Machine-learning estimates, not calculations

ferroelectric orthorhombic hafnia, Lu–Si complex (Lu$_{\mathrm{Hf}}$–Si$_{\mathrm{Hf}}$) / ML-HSE06 (remark: shallow levels aren't counted) / transition level ε(3-/2-) measured down from the CBM: 0.87 eV
zinc-blende CdTe (F-43m), Se on Te's site next to a vacancy of Cd / ML-predicted HSE06 (remark: shallow levels aren't counted) / transition level ε(2-/0) measured down from the CBM: 0.91 eV
InGaZnO4 (P2/m), Sr on Zn's site next to W on In's site, an ordered alloy / ML-predicted HSE06 (remark: shallow levels aren't counted) / transition level ε(+/2+) measured down from the CBM: 0.36 eV
rutile titanium dioxide (P4$_2$/mnm), La–Cl complex (La$_{\mathrm{Ti}}$–Cl$_{\mathrm{i}}$) / ML-estimated HSE06 (remark: shallow levels aren't counted) / transition level ε(2-/-) measured down from the CBM: 0.52 eV
GaAs (gallium arsenide), Cl–Fe complex (Cl$_{\mathrm{As}}$–Fe$_{\mathrm{Ga}}$) / ML-HSE06 (remark: shallow levels aren't counted) / transition level ε(-/+) measured down from the CBM: 0.08 eV
c-indium(III) oxide, C–Zr complex (C$_{\mathrm{In}}$–Zr$_{\mathrm{In}}$) / ML-predicted HSE06 (remark: shallow levels aren't counted) / transition level ε(2+/3+) measured down from the CBM: 2.46 eV
rutile SnO2 (P42/mnm), Ba on Sn's site next to interstitial Cu / ML-HSE06 (remark: shallow levels aren't counted) / transition level ε(+/2+) measured down from the CBM: 2.64 eV
alpha-quartz germania (P3$_1$21), C–Ni complex (C$_{\mathrm{Ge}}$–Ni$_{\mathrm{Ge}}$) / ML-estimated HSE06 (remark: shallow levels aren't counted) / transition level ε(-/0) measured down from the CBM: 2.79 eV
AlAs (aluminum arsenide), B–Be complex (B$_{\mathrm{Al}}$–Be$_{\mathrm{i}}$) / ML-predicted HSE06 (remark: shallow levels aren't counted) / transition level ε(0/2+) measured down from the CBM: 1.12 eV
theta-aluminum oxide, Ba–F complex (Ba$_{\mathrm{Al}}$–F$_{\mathrm{O}}$) / ML-HSE06 (remark: shallow levels aren't counted) / transition level ε(2-/0) measured down from the CBM: 0.33 eV
monoclinic zirconium dioxide (P2$_1$/c), C–Mo complex (C$_{\mathrm{O}}$–Mo$_{\mathrm{Zr}}$) / estimated HSE06 (remark: shallow levels aren't counted) / transition level ε(4+/6+) measured down from the CBM: 3.02 eV
β-silicon nitride, Ge–P complex (Ge$_{\mathrm{Si}}$–P$_{\mathrm{Si}}$) / surrogate HSE06 (remark: shallow levels aren't counted) / transition level ε(3-/-) measured down from the CBM: 0.79 eV